# Surrogate-model predictions for real and hypothetical materials

When cubic V3Ge(100)/tetragonal PtS(101) is calculated with ML-r2SCAN+rVV10 with HSE06 band edges (remark: this method failed a lab check), the p-type Schottky barrier height is 0.81 eV.
We ran ML-DFT (r2SCAN) on cesium rubidium calcium fluoride (CsRbCaF4) (I4mm) and found that its gap to the next-higher conduction band is 1.14 eV.